Calculated results with some random noise added

m-HfO2, Sc on Hf's site next to interstitial H / approximate HSE06 / equilibrium binding energy at the conduction band's bottom: -0.04 eV